Estimates from a network trained on simulations for materials that may not exist (not first-principles results):

ML-r2SCAN+rVV10 predicts that a film of P-3m1 SrMg2Sb2(10-11) on P2_1 HfZrO4(001) [ferroelectric hafnia (100)] (remark: this method failed a lab check) has a work of separation of 0.9 J/m². ML-r2SCAN+rVV10 with HSE06 band edges gives Ir(001) on CaO(110) (rock salt structure) an electron barrier of 2.5 eV. ML-r2SCAN gives Sr4Mg2Al3In3Ga6 (P3m1) a plasma frequency of 3.2 eV. ML-r2SCAN+rVV10 predicts that Y25.1Ti12.4O62.5 glass (remark: a learned potential made the glass) has a formation energy of -3.7 eV/atom.